# Surrogate-model predictions for real and hypothetical materials (not calculations)

Formula  Symmetry  Case  Functional  Result
AuGaTe2  Ibam  Au and Ga on each other's sites, charge: 0  ML-r2SCAN  formation energy of a pair of neighbouring anti-site defects 1.39 eV
AcRh₂Sn₂(104) surface  P4/nmm  -  ML-r2SCAN  E_surf 1.12 J/m²